Within ML-r²SCAN+U, AcCrO4F (space group #60) is found to have an elastic shear modulus of 22.9 GPa.

SrGa2Sn3 (space group P42/mmc) was studied in ML-r2SCAN, where its Drude plasma energy ħΩ_p equals 5.37 eV.

Within ML-r²SCAN+rVV10, C32H26O6 (space group P-1) is found to have an electron effective mass m* of 6.4 m_e.

Within ML-r2SCAN, the neutral nickel vacancy (V_Ni) in Co2Ni2N (space group #51) (Ni-rich chemical potentials) is found to have an energy of formation of 0.73 eV.

Within ML-r²SCAN+rVV10, ZrGeF6 (space group #13) is found to have a formation energy of -3.37 eV per atom.

Within ML-r2SCAN, crystalline Ti3TaC4 deposited on HfO2 (remark: a learned potential made the glass; this method failed a lab check) is found to have a WF_eff of 4.39 eV.

Within ML-r²SCAN+rVV10, LaIn3Bi2 (space group #15) is found to have an elastic shear modulus of 15.3 GPa.

cubic Rb2Se(111) with a zircon-type TaBO4(100) overlayer was studied in ML-r²SCAN+rVV10 (remark: this method failed a lab check), where its ideal work of separation (W_sep) equals 0.33 J/m^2.

The (10-10) surface plane of Ca3IrN3 (space group #176) was studied in ML-r2SCAN, where its WF equals 2.83 eV.

CsRbSiS3 (space group #2) was studied in ML-r²SCAN+rVV10, where its electron effective mass m* equals 1.47 m_e.

W2O3(PO4)2 (space group Pnnm) was studied in ML-r2SCAN, where its bulk elastic modulus equals 56 GPa.

CePt5Sb (space group #2) was studied in ML-r2SCAN, where its bulk elastic modulus equals 165 GPa.

Within ML-r²SCAN+rVV10, Sr7Al2Se9 (space group #1) is found to have an electron effective mass m* of 0.89 m_e.

Within ML-r2SCAN, BaAsSi (space group #5) (remark: without LO-TO splitting) is found to have a highest optical phonon frequency at Γ of 425 cm⁻¹.

Within ML-r2SCAN, amorphous Se95Ge5 oxide (remark: a learned potential made the glass) is found to have a static dielectric constant of 9.6.

amorphous Ga47Nb45Ta8 oxide was studied in ML-r²SCAN with HSE06's shift (remark: a learned potential made the glass; this method failed a lab check), where its predicted Tauc-plot optical bandgap equals 4.41 eV.

R3m ZrCl2(0001) on P-3m1 ZrSe2(0001) was studied in ML-r²SCAN+rVV10 with HSE06 band edges, where its valence-band edge of ZrCl2 above that of ZrSe2 equals 0.61 eV.

Within ML-r2SCAN, the (102) surface plane of Tm2AlH2 (space group #139) is found to have an E_surf of 1.27 J/m^2.

Mo4Co7Ge6 (space group #229) was studied in ML-r2SCAN, where its Drude plasma energy ħΩ_p equals 1.76 eV.

Within ML-r²SCAN+rVV10 with HSE06 band edges, a niobium atom occupying a molybdenum lattice site (Nb_Mo) in ordered W0.5Mo0.5S2 (space group #38) (remark: further charges may be stable) is found to have a (+1/0) level relative to the valence band maximum of 0.01 eV.

Within ML-r2SCAN, selenium dissolved at low concentration in Ir (space group #225) is found to have an enthalpy of solution from the pure element of 2.83 eV.

Within an ML model of a dielectric-dependent hybrid + SOC, PbTi0.25Hf0.75O3/KTaO3, pseudomorphic on SrTiO3(001) (remark: this method failed a lab check) is found to have a valence-band edge of PbHf0.75Ti0.25O3 above that of KTaO3 of 1.20 eV.

La2YRhIn3Ga2 (space group #1) was studied in ML-r2SCAN, where its elastic shear modulus equals 37.1 GPa.

glassy 28.2La2O3·50TiO2·21.8MgO was studied in ML-HSE06 (remark: a learned potential made the glass), where its predicted Eg including tail states equals 4.66 eV.

Ni(001) on W2C(111) (ζ-Fe2N structure) was studied in ML-r²SCAN+rVV10 (remark: this method failed a lab check), where its separation work equals 4.21 J/m^2.

the interface between BaO and SiGe was studied in ML-r²SCAN with hybrid band edges (remark: a learned potential made the glass; this method failed a lab check), where its conduction band offset (CBO, BaO minus SiGe) equals 1.02 eV.

CaMgSe2 (space group Cmme) (at 300 K) was studied in ML-r²SCAN+rVV10, where its lattice thermal conductivity κl in the absence of isotopic disorder equals 4.2 W/mK.

Within ML-r²SCAN+rVV10 with HSE06 band edges, the CdF2(111)–Pd(111) interface is found to have a ΦBn of 1.06 eV.

Within ML-r2SCAN, SrSnTe2 (space group #166) is found to have a clamped-ion permittivity ε∞ computed with the r2SCAN functional of 10.5.

The (11-1) surface plane of CoScZrTe3 (space group #12) was studied in ML-r2SCAN, where its WF equals 4.36 eV.

glassy Si2C77F21 (mass density 1.927 g cm⁻³) was studied in ML-r²SCAN+rVV10 (remark: a learned potential made the glass), where its elastic modulus (E) equals 140 GPa.

Na2PdTeS (space group Cm) was studied in ML-r2SCAN, where its ε∞ equals 7.54.